Surrogate-model predictions

ML-r2SCAN+rVV10 predicts that the CoSn2(101) (I4/mcm)/Ta5B6(010) (Cmmm) interface has an ideal work of separation of 3.2 J/m2.